Output of a DFT surrogate for real and hypothetical materials.

| crystal | symmetry | method | predicted bandgap energy [eV] |
|---|---|---|---|
| KInGe4Se6S4 | C2221 | ML-DD-r²SCANH with spin-orbit coupling | 3.4 |